Machine-learning estimates, not calculations

## P63/mmc La(0001) on P63/mcm Zr5Si3(10-11)
ML-predicted r2SCAN+rVV10 results
work of separation: 2.59 J/m²

## orthorhombic Ta3S2 (010)/α-Al (111) junction
ML-predicted r2SCAN+rVV10 results
work of separation: 0.52 J/m²

## cubic Cu3Au (111)/cubic RhSi (110) junction
ML-predicted r2SCAN+rVV10 results
work of separation: 2.77 J/m²

## monoclinic ZrSe3 (001)/cubic CuI (110) junction
ML-predicted r2SCAN+rVV10 results
work of separation: 0.21 J/m²

## cubic ScPt3 (111)/bcc V (111) junction
ML-predicted r2SCAN+rVV10 results
work of separation: 4.52 J/m²

## MgO (110) covered by Zr (0001)
ML-predicted r2SCAN+rVV10 results
remark: this method failed a lab check: a work of adhesion's change between two substrates
work of separation: 2.47 J/m²

## tetragonal Pd4Se (110)/rhombohedral Ti5Al2C3 (0001) junction
ML-predicted r2SCAN+rVV10 results
work of separation: 5.14 J/m²

## cubic LuMg (100)/cementite-type Cr3C (010) junction
ML-predicted r2SCAN+rVV10 results
work of separation: 3.84 J/m²

## hexagonal AlB2 (10-11)/body-centered tetragonal In (101) junction
ML-predicted r2SCAN+rVV10 results
work of separation: 1.26 J/m²

## face-centered cubic Ag (100)/cubic Ca3SnO (110) junction
ML-predicted r2SCAN+rVV10 results
remark: this method failed a lab check: work of separation
work of separation: 1.2 J/m²

## C2/m Pt3Si(10-1) on I4/mmm Sr2TiO4(001)
ML-predicted r2SCAN+rVV10 results
remark: this method failed a lab check: work of separation
work of separation: 1.78 J/m²

## orthorhombic ZrPtGe (100)/tetragonal BiOI (001) junction
ML-predicted r2SCAN+rVV10 results
remark: this method failed a lab check: work of separation
work of separation: 1.16 J/m²